These calculated values have been blurred a little, so none is exact.

For fluorine at the oxygen position neighboring aluminum at the zirconium position in m-zirconium(IV) oxide, approximate DFT-r2SCAN gives the lowest energy found at a separation of 5.02 Å relative to the nearest-neighbor pair (charge state 0) as about 0.48 eV.
The approximate DFT-r2SCAN result for the lowest energy found at a separation of 4.77 Å relative to the nearest-neighbor pair (charge state -2) of a sulfur vacancy neighboring carbon at the sulfur position in molybdenite (moly disulfide) (P6_3/mmc) is about 0.47 eV.
The approximate DFT-r2SCAN functional places the lowest energy found at a separation of 3.61 Å relative to the nearest-neighbor pair (charge state +1) for Ga on Sn's site next to a vacancy of O in rutile SnO2 (P42/mnm) at about 0.83 eV.
Note that the approximate DFT-r2SCAN lowest energy found at a separation of 4.27 Å relative to the nearest-neighbor pair (charge state -2) for a titanium–oxygen divacancy in anatase titanium(IV) oxide (I4_1/amd) is about 1.15 eV.
Estimated lowest energy found at a separation of 4.14 Å relative to the nearest-neighbor pair (charge state -2) for tantalum at the tungsten position neighboring phosphorus at the selenium position in 2H-tungsten(IV) selenide (P6_3/mmc) (approximate DFT-r2SCAN): -0.55 eV.
System: silicon at the gallium position neighboring silicon at the gallium position in CuAu-I ordered InGaAs2 (P-4m2, atomically ordered alloy) (remark: Si_Ga–Si_Ga(+2) can rearrange into a lower defect); functional: approximate DFT-r2SCAN; lowest energy found at a separation of 5.87 Å relative to the nearest-neighbor pair (charge state +2): about 0.01 eV.
